## Cu2Al3Sn in Fmm2
ML-PBEsol results
formation energy from the elements: -0.1 eV/atom

## TiSn2V2S6 in P-31m
ML-r²SCAN results
formation energy from the elements: -1.0 eV/atom

## Ca2Mg3AgGe4 in P-4m2
ML-r²SCAN results
formation energy from the elements: -0.4 eV/atom

## Ni5IrTe12 in C2/m
ML-r2SCAN+rVV10 results
formation energy from the elements: -0.2 eV/atom

## WBeC2 in I-42d
ML-r²SCAN results
formation energy from the elements: 0.2 eV/atom

## Zn4GeRu3S12 in P2_1/c
ML-r²SCAN results
formation energy from the elements: -0.6 eV/atom

## AgPtF5 in C2/c
ML-r²SCAN results
formation energy from the elements: -1.4 eV/atom

## Th8ZrTi3C12 in P2_1/c
ML-r²SCAN results
formation energy from the elements: -0.5 eV/atom

## Li4Ca3Zn3Sn2P8 in P1
ML-r²SCAN results
formation energy from the elements: -0.8 eV/atom

## InCo3Ag3Ir in P3m1
ML-r²SCAN results
formation energy from the elements: 0.1 eV/atom

## Cs2Na2ZnAs2 in R-3m
ML-r2SCAN+rVV10 results
formation energy from the elements: -0.6 eV/atom

## Cu4Te2BrCl in P21212
ML-r²SCAN results
formation energy from the elements: -0.3 eV/atom

## Au10Al2Bi in Pmm2
ML-r²SCAN results
formation energy from the elements: -0.1 eV/atom

## La3Mg11 in Immm
ML-r²SCAN results
formation energy from the elements: -0.1 eV/atom

## Li4Al3Sb2Te2I3 in I-4m2
ML-r2SCAN+rVV10 results
formation energy from the elements: -0.9 eV/atom

## La2RuOs3 in R-3m
ML-r²SCAN results
formation energy from the elements: -0.1 eV/atom